Estimates, from a fitted model

Table. ML-estimated volume per atom [Å³/atom].
Ni0.88Fe0.12Al2O4 (Fd-3m, No. 227) = 9.4
Tm4H9NO13 = 9.8
AgH4C6BrF2 (P-1, No. 2) = 12.9
SnCl = 29
AgNaTe = 26
TbSnFe1.95W0.05 = 18.1
P8H3B2Br4MnS3 = 21
MnH10Ga4O2Cl2 (P21/c, No. 14) = 14.1
K2AlGe3HO9 = 14.4
BaSrAlF7 (P2/c, No. 13) = 14.2
La0.8Nd0.2S (Fm-3m) = 25
AsC4NCl9O3F = 22
K6Mg2O5 = 18.6
Dy3Zr3O10F = 13.0
CuH11C4N5F2 (P21/c, No. 14) = 9.2
CuEuSe2 (R-3m, No. 166) = 23
MgY2F6 = 13.5
CsNaH4SO5 = 13.1
YPd2B2 = 13.7
P2W3C15O15 = 17.3
ZnB2F8 (P4/mcc) = 11.7
YbMo6Se8 = 21
Cu2Ni2TeO6 = 11.3
Mo0.97S0.03B2 (P6/mmm, No. 191) = 8.5
ReH7Rh3.5C2O1.5 = 9.0
MnAg2SnS4 = 23
trichlorine nitride (Pnma, No. 62) = 25
Sr2V3BiO11 = 14.3
Tb3Sb7Ag2 = 26
Rb2NiBr4 = 35
Mn15TiO17 = 11.3
SbAs3 = 24